Estimated by a model fitted to DFT

ML-estimated r2SCAN gives interstitial vanadium diffusion in zinc-blende ZnS (doubly positive) a migration barrier of 1.26 eV.
ML-predicted HSE06 gives the Cl_O-Cu_i pair in wurtzite BeO a binding energy of the pair in charge state 0 of 2.05 eV.
estimated HSE06 predicts that the +2 state of S on interstitial sites in YOF (rhombohedral) has an energy barrier for diffusion (excluding formation) of 1.51 eV.
ML-HSE06 predicts that N on O's site next to interstitial Cl in m-ZrO2 has a complex binding energy, N_O(+2) + Cl_i(+1) → N_O–Cl_i(+3) of 0.74 eV.
ML-HSE06 predicts that the Mn_Zr-W_Hf pair in HfZrO4 (space group Pc) (an ordered alloy) has a fixed-charge binding energy for Mn_Zr(-3) + W_Hf(0) → Mn_Zr–W_Hf(-3) of 0.31 eV.
surrogate HSE06 gives a nearest-neighbor pair of S substituting for O and substitutional Be on the Zn sublattice in wurtzite ZnO (space group P63mc) (remark: shallow levels aren't counted) a +2/+1 level relative to the VBM of 0.21 eV.
ML-HSE06 predicts that Y occupying one Si site and a single As atom replacing Si side by side in alpha-quartz SiO2 (space group P3221) has a binding energy (positive if they attract) (As_Si(-1) + Y_Si(-1) → As_Si–Y_Si(-2)) of -0.36 eV.
ML-r2SCAN predicts that mobile interstitial Zr in charge state +4 in GaAs (space group F-43m) (zinc-blende) has a kinetic barrier to long-range diffusion of 2.05 eV.
estimated HSE06 gives one Mo atom in place of a host Al atom adjacent to interstitial H in rhombohedral LaAlO3 (space group R-3c) (remark: shallow levels aren't counted) a thermodynamic +4/+3 level above the valence band of 2.25 eV.
ML-estimated HSE06 predicts that the nearest-neighbour configuration of Fe substituting for In and substitutional Ca on the In site in bixbyite In2O3 (space group Ia-3) has a E_B (neutral) of 0.61 eV.
surrogate HSE06 gives the H_i-Na_i complex in silicon an energy gain upon H_i(+1) + Na_i(+1) → H_i–Na_i(+2) of -0.32 eV.
estimated HSE06 gives the nearest-neighbour configuration of an extra Co atom between lattice sites and a single Co interstitial in β-Ga2O3 a binding energy of the complex formed via Co_i(+1) + Co_i(+1) → Co_i–Co_i(+2) of -0.25 eV.
ML-predicted r2SCAN predicts that migration of interstitial Ru in GaP (space group F-43m) (zinc-blende, charge +1) has an activation energy for migration of 0.87 eV.
ML-predicted r2SCAN gives interstitial Ti in charge state 0 in SiC (space group P63mc) (4H) a migration barrier of 2.64 eV.
ML-r2SCAN gives Sn_C with a neighbouring V_C in TaC (space group Fm-3m) (rock-salt) a long-range migration barrier of 4.78 eV.
estimated HSE06 gives I substituting for P and the P monovacancy on neighbouring sites in zinc-blende InP a binding energy (attraction positive) for I_P(+2) + v_P(-1) → I_P–v_P(+1) of 0.98 eV.